Approximate values: calculated results with some random noise added.

Method: approximate HSE06 hybrid DFT; property: Em along [0 0 1]; structure: Mo interstitial migration in corundum Al2O3 (q = +3, unpaired electrons: 3) (remark: 1 of the search's elastic bands or relaxations gave no result, which could hide a lower path); value: about 3.56 eV.
We report the approximate HSE06 hybrid DFT migration barrier for 3D diffusion for H interstitial migration in zinc-blende GaSb (q = +1) as 0.8 eV.
Note on Sb interstitial migration in α-quartz GeO2 (q = +3): Em along [0 0 1] with approximate r2SCAN meta-GGA is about 1.02 eV.
With the approximate HSE06 hybrid DFT functional, the migration barrier within the (0 0 1) plane for Na interstitial migration in wurtzite ZnO (q = +1) works out to about 0.36 eV.
Density functional theory with approximate r2SCAN meta-GGA puts the migration barrier within the (0 0 1) plane for Ta interstitial migration in wurtzite ZnO (q = +5) (remark: In r2SCAN a form with the displaced host atom further from the guest, or the host further rearranged, lies up to 0.8 eV below the lowest compact form) at 2.2 eV.
System: N migration by the interstitial mechanism in HfZrO4 (Pc, ordered ferroelectric, charge +3); functional: approximate HSE06 hybrid DFT; Em along [1 -1 0]: about 1.4 eV.
The value we adopt for the approximate r2SCAN meta-GGA migration barrier for 3D diffusion of Cu interstitial migration in corundum Al2O3 (q = +2, unpaired electrons: 1) is 2.49 eV.
Property: Em along [0 0 1]; system: Sn interstitial migration in β-Si3N4 (q = 0); approximate r2SCAN meta-GGA value: 0.20 eV.
Approximate HSE06 hybrid DFT | C interstitial migration in polar orthorhombic HfO2 (q = -2) | Em along [0 0 1] | about 0.88 eV
System: vacancy-mediated Si diffusion on the Ta sublattice in WC-type TaN; functional: approximate r2SCAN meta-GGA; migration barrier within the (0 0 1) plane: 3.64 eV.
Entry for Ge interstitial migration in wurtzite GaN (q = +4) (remark: In r2SCAN a form with the displaced host atom further from the guest, or the host further rearranged, lies up to 0.5 eV below the lowest compact form): approximate HSE06 hybrid DFT migration barrier within the (0 0 1) plane = 2.0 eV.
We report the approximate r2SCAN meta-GGA migration barrier for 3D diffusion for F migration by the interstitial mechanism in BAs (F-43m, zinc-blende, charge -1) as 0.82 eV.
For P interstitial migration in zinc-blende BAs (q = +1), the migration barrier for 3D diffusion expected from approximate r2SCAN meta-GGA is 1.6 eV.
With approximate HSE06 hybrid DFT, the migration barrier for 3D diffusion for vanadium interstitial migration in zinc-blende AlAs (q = 0, unpaired electrons: 5) is 1.13 eV.
In this work, the migration barrier within the (0 0 1) plane for vacancy-mediated C diffusion on the O sublattice in tetragonal SnO (q = 0) at the approximate r2SCAN meta-GGA level is 1.4 eV.
The table lists the approximate HSE06 hybrid DFT migration barrier for 3D diffusion for Mo interstitial migration in 3C-SiC (q = +1, unpaired electrons: 1) as about 1.9 eV.
When vacancy-mediated Ga diffusion on the C sublattice in diamond-cubic C (q = -2, unpaired electrons: 1) (remark: r2SCAN's barrier changed by -0.39 eV from the smaller supercell to the larger, so it may not be converged in the cell's size) is treated with approximate HSE06 hybrid DFT, the migration barrier for 3D diffusion is 8.6 eV.
